Estimated by a model fitted to DFT

We ran surrogate r2SCAN+rVV10 on Au(111) (Fm-3m)/CoAl2O4(111) (Fd-3m) (remark: this method failed a lab check: work of separation) and found that its interfacial work of separation is 0.95 J/m^2. We ran surrogate r2SCAN+rVV10 on Hf(0001) (P63/mmc)/ZrRh3(100) (Pm-3m) and found that its interfacial work of separation is 6.1 J/m^2. When CdZnTe2(100) (P-4m2) [zincblende (110)]/CuAlO2(01-12) (R-3m) is calculated with surrogate r2SCAN+rVV10, the interfacial work of separation is 0.37 J/m^2. We ran surrogate r2SCAN+rVV10 on GeO2(10-11) (P3121)/BeS(110) (F-43m) and found that its interfacial work of separation is 0.82 J/m^2. We ran surrogate r2SCAN+rVV10 on the HfO2(001) (baddeleyite type)–Pb(001) interface (remark: this method failed a lab check: a work of adhesion's change between two substrates) and found that its interfacial work of separation is 0.53 J/m^2. We ran surrogate r2SCAN+rVV10 on ScNi2(100) (Fd-3m)/Co2FeGa(111) (Fm-3m) and found that its interfacial work of separation is 4.66 J/m^2. We ran surrogate r2SCAN+rVV10 on Cr3Si(100) (Pm-3n)/NaScO2(10-14) (R-3m) (remark: this method failed a lab check: work of separation) and found that its interfacial work of separation is 1.49 J/m^2. When Mn2Au(110) (I4/mmm)/TaB2(10-11) (P6/mmm) is calculated with surrogate r2SCAN+rVV10, the interfacial work of separation is 2.91 J/m^2. We ran surrogate r2SCAN+rVV10 on Li(110) (Im-3m)/SiO2(101) (I-42d) (remark: this method failed a lab check: work of separation) and found that its interfacial work of separation is 2.79 J/m^2. We ran surrogate r2SCAN+rVV10 on B13C2(01-15) (R-3m)/CaSe(100) (Fm-3m) (remark: this method failed a lab check: work of separation) and found that its interfacial work of separation is 0.72 J/m^2. We ran surrogate r2SCAN+rVV10 on W2C(010) (Pbcn)/Ge(111) (Fd-3m) (remark: this method failed a lab check: work of separation) and found that its interfacial work of separation is 2.95 J/m^2. When YbIn(100) (Pm-3m)/MoS2(0001) (P63/mmc) is calculated with surrogate r2SCAN+rVV10 (remark: this method failed a lab check: work of separation), the interfacial work of separation is 1.52 J/m^2. When the O-terminated delafossite-structured PtCoO2(01−11)–Ir(001) interface is calculated with surrogate r2SCAN+rVV10 (remark: this method has passed no lab check, and failed one on pairs that react), the interfacial work of separation is 2.9 J/m^2. We ran surrogate r2SCAN+rVV10 on Cu(100) (Fm-3m)/CuAu(101) (P4/mmm) and found that its interfacial work of separation is 3.21 J/m^2. We ran surrogate r2SCAN+rVV10 on P42/mnm MgSb2O6(101) on I-42d CuInS2(101) and found that its interfacial work of separation is 0.81 J/m^2. We ran surrogate r2SCAN+rVV10 on Mo5Si3(110) (I4/mcm)/Mo2C(010) (Pbcn) and found that its interfacial work of separation is 4.49 J/m^2. We ran surrogate r2SCAN+rVV10 on Fm-3m Co2FeSi(110) on Fm-3m HfC(100) and found that its interfacial work of separation is 3.36 J/m^2. When HfSi2(010) (Cmcm)/MgO2H2(0001) (P-3m1) is calculated with surrogate r2SCAN+rVV10 (remark: this method failed a lab check: work of separation), the interfacial work of separation is 0.32 J/m^2. When the ruthenium diboride-structured OsB2(210)–La(111) interface is calculated with surrogate r2SCAN+rVV10 (remark: this method has passed no lab check, and failed one on pairs that react), the interfacial work of separation is 3.2 J/m^2. When P63mc AlN(11-20) on I-4 ZnGa2S4(100) is calculated with surrogate r2SCAN+rVV10, the interfacial work of separation is 0.58 J/m^2. When BaSiN2(010) (Cmce)/BeTe(100) (F-43m) is calculated with surrogate r2SCAN+rVV10, the interfacial work of separation is 0.56 J/m^2. When CaPtO3(110) (Cmcm)/Cu2O(110) (Pn-3m) is calculated with surrogate r2SCAN+rVV10, the interfacial work of separation is 1.86 J/m^2. We ran surrogate r2SCAN+rVV10 on the TiO2(101) (rutile type)–Ce(111) interface (remark: this method failed a lab check: a work of adhesion's change between two substrates) and found that its interfacial work of separation is 2.79 J/m^2. When Fe(110) (Im-3m)/NdB6(111) (Pm-3m) is calculated with surrogate r2SCAN+rVV10, the interfacial work of separation is 3 J/m^2.